Values estimated by a neural network for known or invented materials (not calculations).

With ML-r2SCAN+rVV10, we obtain for amorphous B54Mg46 oxynitride with 29% N (remark: a learned potential made the glass) a density ρ of 2.5 g/cm³.
With ML-HSEsol, we obtain for La2YAs2NbO12 (C2/c, no. 15) a high-frequency relative permittivity of 3.7.
Calculations on the (001) surface of Eu2SnGeO6 (I4/m) with ML-DFT-r2SCAN yield a specific surface energy of 1.0 J/m2.
With ML-r2SCAN with HSE06 band edges, we obtain for Ta3Sb on c-BN(001) (remark: this method failed a lab check) an n-SBH of 3.3 eV.
Calculations on Er2Zr6SnO17 (P2/m, no. 10) with ML-r2SCANh yield a low-frequency dielectric constant of 26.
Calculations on Na3SrBiO5 (C2/m, no. 12) with ML-r2SCAN+rVV10 yield a bulk modulus B of 72 GPa.
Calculations on I-42d AgGaSe2(110) on F-43m AlAs(110) with ML-r2SCAN+rVV10 with HSE06 band edges yield a valence band lineup (AgGaSe2 measured from AlAs) of -0.2 eV.
With ML-r2SCAN with HSE06's shift, we obtain for amorphous Ge16As14Sb70 (at.%) (remark: a learned potential made the glass; this method failed a lab check) an estimated optical band gap (Tauc) of 0.3 eV.
With ML-DFT-r2SCAN, we obtain for CaB2C6 (Cmmm, no. 65) a bare plasma frequency ωpl of 3.7 eV.
Calculations on Sr3NiNb2O9(11-20) surface (P-3c1, no. 165) with ML-DFT-r2SCAN yield a specific surface energy of 1.1 J/m2.
With ML-r2SCAN+rVV10, we obtain for a BaCO3(001) (Pnma)/InNbO4(010) (P2/c) stack (remark: this method failed a lab check) an interfacial work of separation of 0.8 J/m2.
Calculations on Sr2Mg3Pd4 (Cmce, no. 64) with ML-PBEsol with spin–orbit coupling yield an electron-phonon resistivity at 300 K of 19 μΩ-cm.